Predictions of a model fitted to DFT for real and hypothetical materials (not first-principles results):

Q: What does ML-r2SCAN+D3 give for amorphous aluminum-arsenic-tellurium-selenium (9 at.% Al, 44 at.% As, 34 at.% Te and 13 at.% Se) (remark: a learned potential made the glass)?
A: The formation energy is -0.04 eV/atom.

Task: estimate the ML-r2SCAN+D3 result for amorphous aluminum-silicon-tellurium-selenium (8 at.% Al, 12 at.% Si, 11 at.% Te and 69 at.% Se) (remark: a learned potential made the glass).
Answer: formation energy -0.26 eV/atom